Estimates from a network trained on simulations for real and hypothetical materials (not first-principles results).

ML-r²SCAN run on AgPd4Tl3(103) slab (No. 123) finished: work function = 4.23 eV
ML-r2SCAN+rVV10 run on Pd2SbSr2 (No. 146) finished: shear modulus = 22.1 GPa
ML-HSE06 run on O4SiZn2 (No. 62), point defect Al_Zn (remark: further charges may be stable) finished: (+/0) level relative to the valence band maximum = 4.66 eV
ML-r2SCAN with HSE06 band edges run on AuPb3/aluminum nitride (0001) contact (remark: this method failed a lab check) finished: n-type barrier height = 2.10 eV